Predictions of a model fitted to DFT for possibly hypothetical materials (not calculations).

triclinic W3Se5S5 (No. 1), interstitial S (S_i), at the allowed chemical potentials that minimize its formation energy
functional: ML-r2SCAN+rVV10 with HSE06 band edges
remark: further charges may be stable
formation energy (E_F = E_g/2): 1.70 eV

orthorhombic Mg2GaSbN4 (No. 31), Cu-on-Ga substitution (Cu_Ga)
functional: an ML model of the study of a defect (r2SCAN, against HSE06's band edges)
remark: further charges may be stable
mid-gap defect formation energy in the most favourable chemical-potential limit: 3.08 eV

tetragonal NaCdP (No. 129), interstitial Cd (Cd_i), at the allowed chemical potentials that minimize its formation energy
functional: ML-r2SCAN with HSE06 band edges
remark: further charges may be stable
formation energy (E_F = E_g/2): 2.21 eV

Na2ZnTiS4 (I-4), Na on Zn's site, in the growth that favours it most
functional: ML-r2SCAN with HSE06 band edges
remark: further charges may be stable
formation energy (E_F = E_g/2): 0.63 eV

BaSr2O3 (P-3m1), Gd on Sr's site, in the growth that favours it most
functional: ML-r2SCAN with HSE06 band edges
remark: further charges may be stable
formation energy (E_F = E_g/2): -1.96 eV

hexagonal TlDy4In3Se8 (No. 187), H interstitial (H_i)
functional: an ML model of the study of a defect (r2SCAN+rVV10, against HSE06's band edges)
remark: further charges may be stable
mid-gap defect formation energy in the most favourable chemical-potential limit: 1.10 eV

hexagonal HgAlO2 (No. 194), Hg vacancy (V_Hg), at the allowed chemical potentials that minimize its formation energy
functional: ML-r2SCAN with HSE06 band edges
remark: further charges may be stable
formation energy (E_F = E_g/2): 1.33 eV

cubic HgRh2S4 (No. 227), Pd-on-S substitution (Pd_S), at the allowed chemical potentials that minimize its formation energy
functional: ML-r2SCAN with HSE06 band edges
remark: further charges may be stable
formation energy (E_F = E_g/2): 1.64 eV

ScSiSe3 (R-3), Sb on Se's site, in the growth that favours it most
functional: ML-r2SCAN+rVV10 with HSE06 band edges
remark: further charges may be stable
formation energy (E_F = E_g/2): 1.92 eV

Ag8Sb5As3S16 (P1), Ag vacancy, in the growth that favours it most
functional: ML-r2SCAN with HSE06 band edges
remark: further charges may be stable
formation energy (E_F = E_g/2): -0.02 eV

tetragonal K2HgSnTe4 (No. 121), K vacancy (V_K), at the allowed chemical potentials that minimize its formation energy
functional: ML-r2SCAN+rVV10 with HSE06 band edges
remark: further charges may be stable
formation energy (E_F = E_g/2): 0.64 eV

monoclinic ZnInAl2AsSe4 (No. 5), N-on-Se substitution (N_Se)
functional: an ML model of the study of a defect (r2SCAN+rVV10, against HSE06's band edges, with one trapped carrier's self-interaction removed)
remark: further charges may be stable
mid-gap defect formation energy in the most favourable chemical-potential limit: 2.25 eV

tetragonal DyBi2O4I (No. 123), Zr-on-Dy substitution (Zr_Dy), at the allowed chemical potentials that minimize its formation energy
functional: ML-r2SCAN with HSE06 band edges
remark: further charges may be stable
formation energy (E_F = E_g/2): -0.13 eV

tetragonal barium trisulfide (No. 113), Br-on-S substitution (Br_S), at the allowed chemical potentials that minimize its formation energy
functional: ML-r2SCAN+rVV10 with HSE06 band edges
remark: further charges may be stable
formation energy (E_F = E_g/2): 1.19 eV

monoclinic Al2Ge2O7 (No. 15), Li-on-Al substitution (Li_Al), at the allowed chemical potentials that minimize its formation energy
functional: ML-r2SCAN with HSE06 band edges
remark: further charges may be stable
formation energy (E_F = E_g/2): 2.51 eV

monoclinic LiAlGa2As2Se2 (No. 14), Al on the Li site (Al_Li)
functional: an ML model of the study of a defect (r2SCAN, against HSE06's band edges)
remark: further charges may be stable
mid-gap defect formation energy in the most favourable chemical-potential limit: 0.96 eV

BN (F-43m), Mg on B's site
functional: an ML model of the study of a defect (r2SCAN, against HSE06's band edges, with one trapped carrier's self-interaction removed)
remark: further charges may be stable
mid-gap defect formation energy in the most favourable chemical-potential limit: 4.69 eV

trigonal InSiSe3 (No. 162), H interstitial (H_i), at the allowed chemical potentials that minimize its formation energy
functional: ML-r2SCAN+rVV10 with HSE06 band edges
remark: further charges may be stable
formation energy (E_F = E_g/2): 1.21 eV

triclinic Ba5PuZr9O25 (No. 2), F-on-O substitution (F_O), at the allowed chemical potentials that minimize its formation energy
functional: ML-r2SCAN with HSE06 band edges
remark: further charges may be stable
formation energy (E_F = E_g/2): -0.64 eV

orthorhombic SnErO3 (No. 62), interstitial Sn (Sn_i), at the allowed chemical potentials that minimize its formation energy
functional: ML-r2SCAN with HSE06 band edges
remark: further charges may be stable
formation energy (E_F = E_g/2): 4.46 eV

hexagonal BaNaSb (No. 194), Ba on the Na site (Ba_Na), at the allowed chemical potentials that minimize its formation energy
functional: ML-r2SCAN+rVV10 with HSE06 band edges
remark: further charges may be stable
formation energy (E_F = E_g/2): 0.48 eV

tetragonal Mg2SrCdSe4 (No. 121), Li-on-Cd substitution (Li_Cd), at the allowed chemical potentials that minimize its formation energy
functional: ML-r2SCAN+rVV10 with HSE06 band edges
remark: further charges may be stable
formation energy (E_F = E_g/2): 0.18 eV

orthorhombic Rb2ZnTiS4 (No. 70), Br-on-S substitution (Br_S), at the allowed chemical potentials that minimize its formation energy
functional: ML-r2SCAN+rVV10 with HSE06 band edges
remark: further charges may be stable
formation energy (E_F = E_g/2): 0.85 eV

tetragonal Sr2ZrO4 (No. 139), interstitial Sr (Sr_i), at the allowed chemical potentials that minimize its formation energy
functional: ML-r2SCAN with HSE06 band edges
remark: further charges may be stable
formation energy (E_F = E_g/2): 0.10 eV